Properties predicted by machine learning for materials that may not exist.

When amorphous Zn50W26Se24 oxide is calculated with ML-r²SCAN with HSE06's shift (remark: a learned potential made the glass; this method failed a lab check), the refractive index at 633 nm is 1.916.
When Al2CoInSc4 (R-3m, #166) is calculated with ML-r²SCAN, the second-order elastic constant C12 is 53 GPa.
We ran ML-r²SCAN on CaBrF (P4/nmm) and found that its Fröhlich coupling constant α for holes is 6.2.
When Y2Fe2O7 (I41/a) is calculated with ML-r²SCAN+U, the estimated volumetric deformation potential of the energy gap is -0.86 eV.
We ran ML-r²SCAN on Nb3Al4Mo8Pt (Ama2) and found that its imaginary dielectric function ε2 (interband only) at 1.25 eV is 42.0.
When CrO6Sb2Sc (R3, #146) (at T = 300 K) is calculated with ML-r²SCAN+U, the percent 4-phonon contribution to τ⁻¹ of heat-carrying phonons is 7.6.
We ran ML-r²SCAN on NiPtRh (P-3m1, #164) and found that its imaginary dielectric function ε2 (interband only) at 1.5 eV is 37.5.
We ran ML-r²SCAN on ordered Zr0.5Ti0.5Cu3Si3 (I4_1/amd, #141) and found that its transverse contraction ratio is 0.270.
When Na2LiRuF6 (I4/mmm) is calculated with ML-r²SCAN shifted to the HSE06 gap, the n⊥c (λ = 589 nm) is 1.54.
When Ni3Ru (Fm-3m) is calculated with ML-r²SCAN, the vib. free energy (200 K) is 18.8 meV/atom.
When Al2HfIr3 (P4/mmm, #123) is calculated with ML-r²SCAN, the density of states at the Fermi level with spin-orbit coupling is 0.262 per eV per atom.
When TaSiAsO6 (P21/c) is calculated with ML-r²SCAN, the vib. free energy (600 K) is -24 meV/atom.
When LaMoO4Cl (C2/m) is calculated with ML-r²SCAN and HSE06, the ionic part of the relative permittivity is 5.8.
When C3Ca3IrN3 (P6_3/m, #176) is calculated with ML-r²SCAN, the vib. free energy (1000 K) is -225 meV/atom.
When Ho15Se22 (C2/m, #12) is calculated with ML-r²SCAN, the DOS at EF is 0.092 per eV per atom.
We ran ML-r²SCAN on BaRb2Te4U (P2/m, #10) and found that its density ρ is 5.19 g/cm3.